amorphous Ta0.8Hf0.2O2.4/Si by ML-r2SCAN with hybrid band edges (remark: a learned potential made the glass; this method failed a lab check) → electron tunneling barrier 0.73 eV
amorphous Zr0.8Mg0.2O1.8/GaN by ML-r2SCAN with hybrid band edges (remark: a learned potential made the glass; this method failed a lab check) → electron tunneling barrier 1.46 eV
amorphous Hf0.8Sc0.2O1.38N0.35/InAs by ML-r2SCAN with hybrid band edges (remark: a learned potential made the glass; this method failed a lab check) → electron tunneling barrier 2.91 eV
amorphous Sr0.6Ta0.4O1.6/GaN by ML-r2SCAN with hybrid band edges (remark: a learned potential made the glass; this method failed a lab check) → electron tunneling barrier 1.82 eV